ML estimates for real and hypothetical materials.

At the ML-r2SCAN meta-GGA level, Ca3Mg2Mn2Al2Ni2Ag in F-43m shows a bulk modulus of 60 GPa. At the ML-r2SCAN+rVV10 level, Hf3AlMo8S20 in I41/amd shows a bulk modulus of 86 GPa. According to ML-r2SCAN meta-GGA, ZrTe in P63/mmc has a bulk modulus of 99 GPa. According to ML-r2SCAN+rVV10, AsIr₂₆MnS₂Se₁₈Th in P1, #1 has a bulk modulus of 162 GPa.